Q: What does ML-DFT (r2SCAN) give for a neutral N vacancy in NaHf2N3 in P63/mmc, no. 194 (N-rich)?
A: The formation energy E_f is 4.27 eV.

Q: What does ML-DFT (r2SCAN) give for the (013) facet of NaY4Cu3W8O32 in P-1, no. 2?
A: The ionisation energy is 5.40 eV.

Q: What does ML-r2SCAN+rVV10 give for the (40-1) facet of RbSr3Ca7Ge3I9 in C2/c, no. 15?
A: The surface energy σ is 0.40 J/m².

Q: What does ML-r2SCAN+rVV10 give for the (210) facet of indium in Pmmm, no. 47?
A: The surface energy σ is 0.51 J/m².

Q: What does ML-DFT (r2SCAN) give for CoAl on 3C-SiC(110)?
A: The interface energy per unit area is 2.55 J/m².

Q: What does ML-r2SCAN+rVV10 give for AgSb2O6 in R-3, no. 148?
A: The effective mass (holes) is 2.75 mₑ.

Q: What does ML-DFT (r2SCAN) give for the (1-12) surface of Sb2Si3S6 in P-1?
A: The surface energy σ is 0.13 J/m².

Task: estimate the ML-r2SCAN+rVV10 with HSE06 band edges result for Ba(110) on SrO(001) (rock salt structure).
Answer: n-type Schottky barrier height 0.82 eV